Learned estimates of DFT results for possibly hypothetical materials (not simulated directly):

ML-r²SCAN+rVV10 with HSE06 band edges predicts that a Zr(0001)/LaGaO₃(120) stack has an E_c − E_F at the interface of 1.6 eV.